Machine-learning estimates for materials that may not exist (not calculations).

When VRh3 on InGaAs2(110) is calculated with ML-r2SCAN with HSE06 band edges (remark: this method failed a lab check), the φ_Bn is -0.04 eV.

When non-crystalline AsSbSeS (atomic ratio As:Sb:Se:S = 22:21:19:38) is calculated with an ML model of a learned potential, the mass per unit volume is 4.03 g/cm3.

We ran ML-r2SCAN+rVV10 on the (010) facet of laffittite (AgHgAsS₃) and found that its ionization potential (IP) is 5.86 eV.

We ran ML-DFT-r2SCAN on the CaCo₂Sb₂ (101) surface in I4/mmm and found that its γ_surf is 0.87 J/m^2.